{"formula": "amorphous Ge28Te51S21", "xc": "ML-r2SCAN+rVV10", "remark": "a learned potential made the glass", "ρ [g/cm^3]": 4.73}